Neural-network predictions for possibly hypothetical materials (not simulated directly).

Calculations on Cu(001) on Mg2SiO4(100) (olivine structure) with ML-r2SCAN+rVV10 (remark: this method failed a lab check) yield a reversible work per unit area to separate the interface into two free surfaces of 0.97 J/m².
With ML-r2SCAN+rVV10, we obtain for In(101) on MoSi2(001) (molybdenum disilicide structure) (remark: this method failed a lab check) a reversible work per unit area to separate the interface into two free surfaces of 1.68 J/m².
With ML-r2SCAN+rVV10, we obtain for the interface between palladium(111) and TaN-terminated ε-TaN-type tantalum nitride (0001) (remark: this method failed a lab check) a reversible work per unit area to separate the interface into two free surfaces of 2.57 J/m².
Calculations on the interface between copper(001) and antimony trioxide (100) with ML-r2SCAN+rVV10 (remark: this method failed a lab check) yield a reversible work per unit area to separate the interface into two free surfaces of 0.53 J/m².